README: all listed values are machine-learned estimates of what the stated method would give and should not be cited as calculations or measurements. Some random noise has been added.

If estimated HSE06 is used for a single ZnB2V defect in silicon, the resulting total binding energy (energy released on assembling the neutral cluster from isolated neutral defects) is about 2.89 eV.
In estimated HSE06, the cumulative binding energy associated with a single Ga2Sb2V defect in Si (Fd-3m) (remark: all defects neutral) is 6.0 eV.
[estimated r2SCAN] The film-substrate work of separation (including relaxation, with the impurity remaining on the surface where it is more stable) for the Co(0001)-on-rock salt-type TiC(110) interface carrying F at 2.8 atoms per nm² (remark: not checked against measurements) is 3.4 J/m2.
Turning to the Sn(100)/OsB2(210) (ruthenium diboride structure) boundary decorated with a sheet density of 2.5e14 O atoms per cm² (remark: this method has passed no lab check, and failed one on pairs that react), the estimated r2SCAN+rVV10 relaxed work of separation amounts to about 1.5 J/m².
With exchange and correlation described by estimated HSE06, the pair binding energy (energy of the isolated neutral defects minus that of the neutral pair) for the Pt-on-Sr substitution as a nearest neighbour of the N_O substitutional defect in SrTiO3 (I4/mcm) is about 2.34 eV.
The bulk-to-interface segregation energy obtained with estimated r2SCAN for Te on the Si sublattice located at the Si(001)/amorphous Ho2Si2O7 boundary (remark: an idealized interface; a learned potential made the glass) is -1.2 eV.
For the binding energy (neutral pair relative to its separate neutral parts, positive if bound) for one W atom in an interstitial position next to one Bi atom in place of a host O atom in GeO2 (P3121), the estimated HSE06 value is about 1.6 eV.
The value we adopt for the estimated r2SCAN+rVV10 relaxed film-substrate work of separation of Ir(001) on rock salt-type VN(110) with 11.3 C atoms per square nanometre between them (remark: this method has passed no lab check, and failed one on pairs that react) is 2.96 J/m².
In the estimated r2SCAN description of interstitial Ti at the Mo3Ga/Si(110) interface (remark: an idealized interface), the interface segregation energy is -1.72 eV.
Result for a pair of adjacent defects in SiGe comprising substitutional O on the Ge site and the Si vacancy, estimated HSE06 level, pair binding strength (energy by which the neutral pair lies below its separate neutral constituents): 1.91 eV.
Estimated HSE06 predicts the interstitial trapping energy for the Pt interstitial trapped by a cluster of four C substituted next to a vacancy in Si (remark: all defects neutral) to be 1.4 eV.
As for a single N interstitial as a nearest neighbour of Cu occupying one In site in InP, the binding energy (drop in energy from two distant neutral defects to one neutral pair) with estimated HSE06 comes out at 1.38 eV.
In estimated HSE06, the defect-pair binding energy (all species neutral, positive for attraction) associated with the 1NN complex of a single Sr atom replacing Ge with the Cr_i defect in SiGe (F-43m) is 2.6 eV.
The entry for substitutional B on the Si site located at the Si(110)/Au2Ga (relaxed from COD 1510410) boundary (remark: an idealized interface) records the estimated r2SCAN bulk-to-interface transfer energy (dopant energy at the best interface site minus that in the semiconductor) as about -0.9 eV.
The value we adopt for the estimated HSE06 interstitial trapping energy of the N_i defect attached to the vacancy-centred Bi2V cluster in germanium (remark: all defects neutral) is 2.47 eV.
In estimated r2SCAN+rVV10, the relaxed work of separation (cost per unit area of detaching the film, with the impurity on the more favourable face) associated with the Pb(001)/TaN-ended TaN(11-21) (ε-TaN structure) stack with 3/4 ML of Si between the layers (remark: this method has passed no lab check, and failed one on pairs that react) is 1.39 J/m2.
